Compound & Symmetry & Case & Functional & Remark & Result \\
\hline
sodium triborate (NaB3O5) & P2_12_12_1, #19 & - & ML-DD-r2SCANH with spin-orbit coupling & - & predicted band gap 10.38 eV \\
Sr3Ga2Ge3 (1 0 1) & Pnma, #62 & - & ML-r²SCAN & - & work function 2.69 eV \\
BiSn2BP2O10 & P2_1/m, #11 & - & ML-r2SCAN+U & - & hole mass 2.30 m_e \\
AgZnInTe3 & Cm & F on Te's site, in the growth that favours it most & ML-r2SCAN+rVV10 with HSE06 band edges & further charges may be stable & formation energy with Fermi level in mid gap 1.68 eV \\
VPt2/3C-SiC(110) & - & - & ML-r²SCAN & - & interface energy 1.71 J/m² \\
Zr0.58Na0.33La0.09O1.46 glass & - & - & ML-r2SCAN+rVV10 & a learned potential made the glass & formation energy -3.33 eV/atom \\
MgPb2Y7Bi6Te24 & R3m, #160 & - & ML-r2SCAN+rVV10 & - & formation energy -0.86 eV/atom \\
Ba4MnIn2Ru2O15 & Pm & - & ML-r²SCAN & - & shear modulus 63 GPa \\